A fitted model's guesses for known or invented materials (not simulated directly):

With ML-DFT-r2SCAN, we obtain for BaHg2O2Cl2 in P2_1/m, no. 11 (calculated at 300 K) an isotopically pure κph of 1.01 W m-1 K-1.
Calculations on monolayer InSe on Pt(111) with ML-r2SCAN+rVV10 yield an unrelaxed interfacial cleavage energy of 0.88 J m-2.